README: all listed values are machine-learned estimates of what the stated method would give and should not be cited as calculations or measurements. Some random noise has been added.

For a system consisting of interstitial Sc placed at the Zr-on-Si(111) interface (remark: an idealized interface), the ML-estimated r2SCAN energy of segregation (dopant at the optimal interface site minus dopant in the semiconductor) is -2.4 eV.
Modelling a substitutional B atom at the boundary between Ge(110) and a film of In (body-centred tetragonal) (remark: an idealized interface) with ML-estimated r2SCAN, one finds that the segregation energy (energy change on moving the dopant from inside the semiconductor to its most stable interface site) is -0.30 eV.
Next is the vanadium interstitial located at the Si(110)/Ta2B (relaxed from COD 1511330) boundary (remark: an idealized interface), where ML-estimated r2SCAN puts the dopant segregation energy at about -2.1 eV.
For an interface between CoSi2 and SiGe(110) containing the Fe_i defect (remark: an idealized interface), we find the ML-estimated r2SCAN segregation energy (dopant energy at the best interface site minus that inside the semiconductor) to be about -3.38 eV.
If ML-estimated r2SCAN is used for Fe at an interstitial site at the buried interface of amorphous Y0.8Ta0.2O1.7-covered SiGe3(001) (remark: an idealized interface; a learned potential made the glass), the resulting interfacial segregation energy is about -0.6 eV.
